Approximate values: calculated results with some random noise added.

Modelling an oxygen–silicon defect pair (O(As)–Si(As)) in zinc blende GaAs with approximate HSE06, one finds that the association energy (neutral pair from neutral constituents, positive = bound) is about 1.69 eV.
Next is the 2D heterostructure MoSeTe/CdI2 (remark: this method failed a lab check: barrier for holes), where approximate r²SCAN+rVV10 with HSE06 band edges puts the VBO (CdI2 − MoSeTe) at -2.05 eV.
The short answer is that the approximate r2SCAN (+/−) defect level above the top of the valence band for Ge on Zr's site next to N on O's site in monoclinic ZrO2 (P21/c) is about 1.0 eV.
The entry for B in place of Ge or Si at the interface of Si0.5Ge0.5 on Si(111) (1.95×10¹⁴ per cm²) (remark: the alloy is an ordered stand-in) records the approximate r2SCAN segregation energy from bulk Si0.5Ge0.5 as 0.06 eV.
For the 2D migration barrier in the (0 0 1) plane for diffusion of interstitial antimony in wurtzite BeO (singly negative), the approximate r2SCAN value is 1.29 eV.
For aluminum replacing hafnium in ordered Hf0.5Zr0.5O2 (Pc, No. 7, ordered alloy phase) (remark: the host may rearrange around Al_Hf(+1)), the donor ionization energy (+/0) at the approximate HSE06 level of theory is about 5.28 eV.
For an aluminum–zinc defect pair (Al(Sn)–Zn(Sn)) in rutile SnO2 (P4_2/mnm, No. 136) (remark: the host may rearrange around Al_Sn–Zn_Sn(0)), the association energy (neutral pair from neutral constituents, positive = bound) expected from approximate HSE06 is 1.6 eV.
Density functional theory with approximate r²SCAN (Ansatz, on VASP's structure, cells: 2) puts the segregation energy relative to the bulk for silicon contacted by amorphous Ti0.50Si0.50 (sample 14) with As in place of Si at site 4 of plane 5 (4 neighboring Si atoms) at -0.31 eV.
Turning to an interfacial Bi_Ge or Bi_Si defect in the Si0.5Ge0.5/Si(110) heterostructure (1.19×10¹⁴ cm⁻²) (remark: the alloy is an ordered stand-in), the approximate HSE06 segregation energy relative to bulk silicon amounts to about 0.04 eV.
Approximate HSE06 segregation energy from bulk Si0.75Ge0.25 for an interfacial Ga_Ge or Ga_Si defect in the Si0.75Ge0.25/Si(110) heterostructure (1.19×10¹⁴ cm⁻²) (remark: the alloy is an ordered stand-in): about -0.01 eV.
Applied to Sb substituting for Si in atomic plane 3 of the interface between amorphous Ti0.33(Si,Ge)0.67 and Si0.5Ge0.5 (site 2, coordinated by 1 Ge and 3 Si, sample 4), approximate r²SCAN (VASP, relaxed) gives the electron Schottky barrier shift ΔφBn as -0.58 eV.
Evaluating the segregation energy relative to bulk silicon for Cu_i at the Ge/Si(111) heterointerface (1.95×10¹⁴ cm⁻²) (remark: another sort of site lies lower) with approximate r2SCAN gives 0.00 eV.
